# Properties predicted by machine learning for possibly hypothetical materials (not calculations)

Crystal	Theory	Remark	Electron barrier height [eV]
I4/mcm Zr2Si(101) on Pnma AlO2H(100)	ML-r2SCAN+rVV10 with HSE06 band edges	this method failed a lab check	2.44
Ta₅B₆(010) (Cmmm) on a SrWO₄(001) (I4₁/a) substrate	ML-r2SCAN+rVV10 with HSE06 band edges	this method failed a lab check	1.37
BaPd(010) (Cmcm) on a Ge(100) (Fd3̄m) substrate	ML-r2SCAN+rVV10 with HSE06 band edges	this method failed a lab check	0.67
Im-3m Na(111) on Fm-3m CsF(100)	ML-r2SCAN+rVV10 with HSE06 band edges	this method failed a lab check	0.98
P63/mmc Dy(10-10) on P42/mnm MnO2(100)	ML-r2SCAN+rVV10 with HSE06 band edges	this method failed a lab check; 4f levels left out	0.09
TbHg(110) (Pm3̄m) on a Cu₂S(101) (P4₃2₁2) substrate	ML-r2SCAN+rVV10 with HSE06 band edges	this method failed a lab check; 4f levels left out	0.41
VB(010) (Cmcm) on a MoS₂(0001) (R3m) substrate	ML-r2SCAN+rVV10 with HSE06 band edges	this method failed a lab check	0.54
NbB(001) (Cmcm) on a MoO₃(100) (Pnma) substrate	ML-r2SCAN+rVV10 with HSE06 band edges	this method failed a lab check	0.24
VH₂(111) (Fm3̄m) on a TiO₂(101) (P4₂/mnm) substrate	ML-r2SCAN+rVV10 with HSE06 band edges	this method failed a lab check	0.56
Pm-3m ScRh3(100) on Pm-3m CaTiO3(110)	ML-r2SCAN+rVV10 with HSE06 band edges	this method failed a lab check	0.20
ScSb(100) (Fm3̄m) on a Ba₃P₂O₈(0001) (R3̄m) substrate	ML-r2SCAN+rVV10 with HSE06 band edges	this method failed a lab check	4.85
WSi₂(101) (I4/mmm) on a SrZrO₃(010) (Pnma) substrate, lattice match 2	ML-r2SCAN+rVV10 with HSE06 band edges	this method failed a lab check	1.61